ML estimates for real and hypothetical materials (not calculations)

[ML-DFT-r2SCAN] Pt4MgSr (No. 216): unscreened plasma energy of the conduction electrons = 4.73 eV
[ML-DFT-r2SCAN] Pt4Mo3Al6Mn3Ca2 (No. 194): unscreened plasma energy of the conduction electrons = 2.35 eV
[ML-DFT-r2SCAN] TaPtThSn (F-43m): unscreened plasma energy of the conduction electrons = 3.03 eV
[ML-r²SCAN+rVV10] Bi5NiIn2 (No. 107): unscreened plasma energy of the conduction electrons = 4.61 eV
[ML-DFT-r2SCAN] FeCo2InC (P4/mmm): unscreened plasma energy of the conduction electrons = 2.81 eV
[ML-DFT-r2SCAN] Zn2AuCu5 (No. 55): unscreened plasma energy of the conduction electrons = 7.96 eV
[ML-DFT-r2SCAN] InCo4Fe (No. 216): unscreened plasma energy of the conduction electrons = 5.90 eV
[ML-DFT-r2SCAN] Ni4LaP4 (No. 87): unscreened plasma energy of the conduction electrons = 3.52 eV
[ML-r²SCAN+rVV10] Ta4CuS8 (No. 12): unscreened plasma energy of the conduction electrons = 2.42 eV
[ML-DFT-r2SCAN] ZrZn3 (P63/mmc): unscreened plasma energy of the conduction electrons = 4.14 eV
[ML-DFT-r2SCAN] Ga2Pd2Ca (No. 129): unscreened plasma energy of the conduction electrons = 4.94 eV
[ML-DFT-r2SCAN] ZrSi13 (No. 226): unscreened plasma energy of the conduction electrons = 1.95 eV
[ML-DFT-r2SCAN] AuCu4Sc3 (No. 186): unscreened plasma energy of the conduction electrons = 3.04 eV
[ML-DFT-r2SCAN] AlGaGe4PtAu (No. 160): unscreened plasma energy of the conduction electrons = 4.29 eV
[ML-DFT-r2SCAN] Co3Fe3Li8Na4N6 (No. 25): unscreened plasma energy of the conduction electrons = 1.83 eV
[ML-DFT-r2SCAN] Pt3Pd4InCrV15 (No. 139): unscreened plasma energy of the conduction electrons = 2.80 eV
[ML-DFT-r2SCAN] Ti5ZnMo3Ru3 (Immm): unscreened plasma energy of the conduction electrons = 4.12 eV
[ML-DFT-r2SCAN] MgZrNbCu6 (P4/mmm): unscreened plasma energy of the conduction electrons = 4.13 eV
[ML-DFT-r2SCAN] SnPt2Y (No. 63): unscreened plasma energy of the conduction electrons = 4.08 eV
[ML-DFT-r2SCAN] ScCu2O3 (No. 12): unscreened plasma energy of the conduction electrons = 1.71 eV
[ML-DFT-r2SCAN] Ir5Fe (No. 65): unscreened plasma energy of the conduction electrons = 4.76 eV
[ML-DFT-r2SCAN] Ti4Eu (No. 12): unscreened plasma energy of the conduction electrons = 1.95 eV
[ML-DFT-r2SCAN] Pu8Mn6Al2SiRh3 (No. 119): unscreened plasma energy of the conduction electrons = 1.24 eV
[ML-DFT-r2SCAN] Cu6YCa2 (No. 191): unscreened plasma energy of the conduction electrons = 5.31 eV
[ML-DFT-r2SCAN] Nb3MnCd4N8 (No. 166): unscreened plasma energy of the conduction electrons = 3.27 eV
[ML-DFT-r2SCAN] Y4BiSe3 (I4/mmm): unscreened plasma energy of the conduction electrons = 4.80 eV
[ML-DFT-r2SCAN] MnTa3C4 (Pm-3m): unscreened plasma energy of the conduction electrons = 5.86 eV
[ML-DFT-r2SCAN] NbMg3N4 (No. 221): unscreened plasma energy of the conduction electrons = 3.75 eV
[ML-DFT-r2SCAN] Y5Mg2In2Te4Au2 (No. 160): unscreened plasma energy of the conduction electrons = 1.89 eV
[ML-DFT-r2SCAN] La2Al3Hf3 (Pmmm): unscreened plasma energy of the conduction electrons = 3.37 eV
[ML-DFT-r2SCAN] PtCu6Al6MnHf (No. 51): unscreened plasma energy of the conduction electrons = 3.49 eV
[ML-DFT-r2SCAN] Zr2Pt3CuP4 (P-4m2): unscreened plasma energy of the conduction electrons = 3.39 eV